None of the values below was calculated or measured; each is a machine-learned estimate of what the named method would yield. Some random noise has been added.

The relaxed work of adhesion obtained with ML-r2SCAN+rVV10 for the Al(111)/TaB(101) (CrB structure) interface with H at 2/3 monolayer coverage (remark: this method has passed no lab check, and failed one on pairs that react) is 1.7 J/m2.
The predicted work of separation for the Pb(001)/LiNbO3(11-20) (lithium niobate structure) junction incorporating H impurities at 8.6e14 cm⁻² (remark: not checked against measurements), using ML-r2SCAN, is 0.2 J/m2.
Density functional theory with ML-r2SCAN puts the relaxed separation work for Sn(100) bonded to Al-ended 211 MAX-type V2AlC(0001) with Cl at a coverage of 1 ML in between (remark: not checked against measurements) at about 0.4 J/m2.
For ζ-Fe2N-type Mo2C(101) covered first with N at 9.4 atoms per nm² and then with Mo(110) (remark: not checked against measurements), the relaxed separation work expected from ML-r2SCAN is about 3.0 J/m².
For the Sb(0001)/S-ended Ti2SC(0001) (211 MAX structure) stack with 7.5e14 Mg atoms per square centimetre between the layers (remark: this method has passed no lab check, and failed one on pairs that react), the relaxed adhesion energy (work per area to split the interface, minimized over which surface keeps the impurity) expected from ML-r2SCAN+rVV10 is 1.4 J/m2.
Estimated work of separation for Cr(110) on C-ended WC(0001) (tungsten carbide structure) with a sheet density of 6.8e14 H atoms per cm² where the two meet (remark: not checked against measurements) (ML-r2SCAN): 6.1 J/m².
Entry for Cu(111) bonded to LaScO3(100) (orthorhombic perovskite structure) with C at 10.2 atoms per nm² in between (remark: not checked against measurements): ML-r2SCAN relaxed work of separation = 0.48 J/m2.
With ML-r2SCAN, the relaxed work of adhesion for Os(0001) bonded to β-YF3-type YF3(001) with 6.9e14 atoms/cm² of O in between (remark: not checked against measurements) is about 0.3 J/m2.
